These calculated values have been blurred a little, so none is exact

Q: What does approximate HSE06 give for Si on C's site next to a vacancy of C in 4H-SiC (P63mc) (remark: Si_C–v_C can rearrange into a lower defect)?
A: The (0/1−) charge transition level above the VBM is 2.38 eV.